crystal & symmetry & theory & E$_{form}$ [eV atom⁻¹] \\
\hline
Gd$_4$GaScS$_9$ & Cmcm & ML-r²SCAN & -2.1 \\